Machine-learning estimates, not calculations

surrogate HSE06 predicts that P on Zr's site next to Re on Hf's site in HfZrO4 (Pc) (an ordered alloy) (remark: shallow levels aren't counted) has a charge-state transition level (5-/6-) referenced to the VBM of 5.41 eV.

surrogate HSE06 gives a B_C-Mn_i pair in 4H-silicon carbide (remark: shallow levels aren't counted) a charge-state transition level (0/-) referenced to the VBM of 2.86 eV.

estimated HSE06 gives a C_N-C_Si pair in beta-silicon nitride (P6_3/m) (remark: shallow levels aren't counted) a charge-state transition level (-/3-) referenced to the VBM of 4.92 eV.

surrogate HSE06 gives a K_Sn-Sc_Sn pair in rutile tin dioxide (remark: shallow levels aren't counted) a charge-state transition level (+/0) referenced to the VBM of 0.54 eV.

surrogate HSE06 predicts that a Mo_Ga-P_O pair in beta-gallium oxide (C2/m) (remark: shallow levels aren't counted) has a charge-state transition level (+/0) referenced to the VBM of 2.62 eV.

surrogate HSE06 gives a B_Hf-W_Hf pair in ferroelectric orthorhombic hafnium oxide (remark: shallow levels aren't counted) a charge-state transition level (4+/3+) referenced to the VBM of 0.18 eV.

ML-predicted HSE06 predicts that a La_Zr-Mn_i pair in monoclinic zirconia (P2_1/c) (remark: shallow levels aren't counted) has a charge-state transition level (+/0) referenced to the VBM of 2.9 eV.

estimated HSE06 gives Sn on In's site next to interstitial Na in zinc-blende InP (F-43m) (remark: shallow levels aren't counted) a charge-state transition level (2+/0) referenced to the VBM of 1.31 eV.

ML-HSE06 gives Fe on Si's site next to P on Si's site in α-quartz SiO2 (P3221) (remark: shallow levels aren't counted) a charge-state transition level (+/0) referenced to the VBM of 1.18 eV.

ML-HSE06 predicts that Sc on Al's site next to interstitial vanadium (V, which isn't a vacancy) in wurtzite AlN (P63mc) (remark: shallow levels aren't counted) has a charge-state transition level (+/0) referenced to the VBM of 4.06 eV.

estimated HSE06 gives a Ga_Al-N_i pair in sapphire (alumina) (remark: shallow levels aren't counted) a charge-state transition level (+/0) referenced to the VBM of 2.81 eV.

ML-predicted HSE06 gives a Sc_Mo-O_i pair in 2H-molybdenum disulfide (remark: shallow levels aren't counted) a charge-state transition level (-/2-) referenced to the VBM of 0.79 eV.

estimated HSE06 predicts that Ni on Hf's site next to Zn on Si's site in HfSiO4 (I41/amd) (remark: shallow levels aren't counted) has a charge-state transition level (4-/5-) referenced to the VBM of 6.92 eV.

ML-predicted HSE06 predicts that a W_In-Cl_i pair in c-indium oxide (remark: shallow levels aren't counted) has a charge-state transition level (4+/3+) referenced to the VBM of 2.12 eV.

ML-HSE06 gives a Ti_Mg-N_i pair in rock-salt magnesium oxide (remark: shallow levels aren't counted) a charge-state transition level (3+/2+) referenced to the VBM of 1.06 eV.

ML-HSE06 gives a V_Ga-Mn_i pair in hexagonal gallium nitride (remark: shallow levels aren't counted) a charge-state transition level (-/2-) referenced to the VBM of 2.83 eV.

ML-estimated HSE06 gives B on La's site next to In on La's site in hexagonal La2O3 (P-3m1) (remark: shallow levels aren't counted) a charge-state transition level (+/0) referenced to the VBM of 0.78 eV.

surrogate HSE06 gives a Cu_Al-N_O pair in rhombohedral lanthanum aluminate (R-3c) (remark: shallow levels aren't counted) a charge-state transition level (2+/-) referenced to the VBM of 1.62 eV.

ML-estimated HSE06 gives a Mo_Cd-Na_Cd pair in zinc-blende cadmium telluride (remark: shallow levels aren't counted) a charge-state transition level (+/0) referenced to the VBM of 0.01 eV.

ML-HSE06 predicts that Re on Si's site next to interstitial O in diamond cubic Si (Fd-3m) (remark: shallow levels aren't counted) has a charge-state transition level (+/0) referenced to the VBM of 1.04 eV.

ML-estimated HSE06 predicts that an In_Zn-Ni_i pair in wurtzite zinc oxide (remark: shallow levels aren't counted) has a charge-state transition level (2+/+) referenced to the VBM of 1.65 eV.

ML-estimated HSE06 gives a Be_Zn-V_Zn pair in zinc-blende ZnSe (remark: shallow levels aren't counted) a charge-state transition level (-/2-) referenced to the VBM of 0.8 eV.

ML-estimated HSE06 predicts that a S_O-Si_Ti pair in antiferrodistortive strontium titanate (remark: shallow levels aren't counted) has a charge-state transition level (4+/2+) referenced to the VBM of 1.38 eV.

ML-predicted HSE06 predicts that Hf on B's site next to interstitial Fe in h-BN (P63/mmc) (remark: shallow levels aren't counted) has a charge-state transition level (+/0) referenced to the VBM of 3.58 eV.